ML estimates for real and hypothetical materials.

ML-r2SCAN+rVV10 gives glassy Si34.7Mg8.1O16.6N40.6 (remark: a learned potential made the glass) a formation energy E_f of -1.60 eV atom⁻¹.
ML-r²SCAN gives melt-quenched amorphous cobalt-tantalum-zirconium (53 at.% Co, 34 at.% Ta and 13 at.% Zr) (remark: a learned potential made the glass) a formation energy E_f of 0.01 eV atom⁻¹.
ML-r2SCAN+rVV10 predicts that glassy In24.6Zn12.9Zr4.2O58.2 (remark: a learned potential made the glass) has a formation energy E_f of -1.94 eV atom⁻¹.
ML-r2SCAN+rVV10 predicts that glassy Ti15.7Ta11.3Zr4.4O68.6 (remark: a learned potential made the glass) has a formation energy E_f of -3.24 eV atom⁻¹.
ML-r²SCAN gives amorphous Fe67B8Ni17Mo8 (remark: a learned potential made the glass) a formation energy E_f of 0.12 eV atom⁻¹.
ML-r2SCAN+rVV10 predicts that amorphous Ti69Ni31 oxynitride with 44% N (remark: a learned potential made the glass) has a formation energy E_f of -2.05 eV atom⁻¹.
ML-r2SCAN+rVV10 gives amorphous Si57B16Al16Sr11 oxynitride with 36% N (remark: a learned potential made the glass) a formation energy E_f of -2.26 eV atom⁻¹.
ML-r2SCAN+rVV10 predicts that glassy Hf22.6Al5.1Ti5.1Si1.4O65.8 (remark: a learned potential made the glass) has a formation energy E_f of -3.56 eV atom⁻¹.
ML-r2SCAN+rVV10 gives amorphous Ge37Ga24Te39 (remark: a learned potential made the glass) a formation energy E_f of -0.06 eV atom⁻¹.
ML-r2SCAN+rVV10 gives glassy silver-gallium-selenium (15 at.% Ag, 8 at.% Ga and 77 at.% Se) (remark: a learned potential made the glass) a formation energy E_f of -0.06 eV atom⁻¹.
ML-r2SCAN+rVV10 gives amorphous Al69Co31 oxide (remark: a learned potential made the glass) a formation energy E_f of -2.82 eV atom⁻¹.
ML-r2SCAN+rVV10 predicts that glassy Hf29.8Al3Ti1O66.2 (remark: a learned potential made the glass) has a formation energy E_f of -3.68 eV atom⁻¹.